# Output of a DFT surrogate (not first-principles results)

When BaSr2Ag2Sn2 (#166) is calculated with ML-r²SCAN, the Pugh's ductility index (B/G) is 1.54.
When SrNi2P2 (#139) is calculated with ML-r²SCAN, the Pugh's ductility index (B/G) is 1.86.
We ran ML-r²SCAN on Tl2CdFe(CN)6 (#225) and found that its Pugh's ductility index (B/G) is 4.35.
We ran ML-r²SCAN on Nd3Ir2PdGa3 (#189) and found that its Pugh's ductility index (B/G) is 3.02.
We ran ML-r²SCAN+rVV10 on K4ZnP2 (R-3m) and found that its Pugh's ductility index (B/G) is 2.24.
When Ca4P6ON12 (#217) is calculated with ML-r²SCAN, the Pugh's ductility index (B/G) is 2.24.
When Ca2Ga13Fe2CoSn2 (#8) is calculated with ML-r²SCAN, the Pugh's ductility index (B/G) is 1.94.
We ran ML-r²SCAN on YHf2Ru3 (#164) and found that its Pugh's ductility index (B/G) is 2.02.
When Cr5Mn4 (#139) is calculated with ML-r²SCAN, the Pugh's ductility index (B/G) is 1.158.
We ran ML-r²SCAN on Ga3CrS (Pm-3m) and found that its Pugh's ductility index (B/G) is 1.65.
When Hf3TaIr4 (#107) is calculated with ML-r²SCAN, the Pugh's ductility index (B/G) is 3.25.
We ran ML-r²SCAN on Sc3NbV8 (P3m1) and found that its Pugh's ductility index (B/G) is 6.23.
When CaV2O(PO4)2 (#62) is calculated with ML-r²SCAN+U, the Pugh's ductility index (B/G) is 2.20.
When Mn2PtH2 (Immm) is calculated with ML-r²SCAN, the Pugh's ductility index (B/G) is 2.30.
When Sn4CuIn3 (#123) is calculated with ML-r²SCAN, the Pugh's ductility index (B/G) is 6.51.
When Cs2Pt(CN)6 (#34) is calculated with ML-r²SCAN, the Pugh's ductility index (B/G) is 3.35.
We ran ML-r²SCAN+U on Ti3MnFe2WO13 (#65) and found that its Pugh's ductility index (B/G) is 2.16.
When Mn2CoPt8 (C2/m) is calculated with ML-r²SCAN, the Pugh's ductility index (B/G) is 2.67.
When YSrCo2Al (Imm2) is calculated with ML-r²SCAN, the Pugh's ductility index (B/G) is 2.17.
When Sr9Y6Al2Si9B2 (#14) is calculated with ML-r²SCAN, the Pugh's ductility index (B/G) is 1.45.
When La6Ta5S (#12) is calculated with ML-r²SCAN+rVV10, the Pugh's ductility index (B/G) is 2.46.
We ran ML-r²SCAN on Y4AgIn (C2/m) and found that its Pugh's ductility index (B/G) is 1.80.
When Ir3Ge2 (#62) is calculated with ML-r²SCAN, the Pugh's ductility index (B/G) is 2.68.
When La3MnPd2 (#47) is calculated with ML-r²SCAN, the Pugh's ductility index (B/G) is 3.34.
When TaZr3Ti8 (#160) is calculated with ML-r²SCAN, the Pugh's ductility index (B/G) is 3.13.
When EuGa2Se4 (#66) is calculated with ML-r²SCAN, the Pugh's ductility index (B/G) is 1.59.
When Ca3CuN3 (#123) is calculated with ML-r²SCAN, the Pugh's ductility index (B/G) is 1.87.
We ran ML-r²SCAN on TaAg5Zn4 (P4/mmm) and found that its Pugh's ductility index (B/G) is 3.21.
We ran ML-r²SCAN on Sr2FeNi (#38) and found that its Pugh's ductility index (B/G) is 1.93.
We ran ML-r²SCAN on Y4GaC2Bi (#225) and found that its Pugh's ductility index (B/G) is 1.59.
We ran ML-r²SCAN on GaNbO4 (#12) and found that its Pugh's ductility index (B/G) is 2.81.
We ran ML-r²SCAN on Zn2MoO4(SO3) (#4) and found that its Pugh's ductility index (B/G) is 2.14.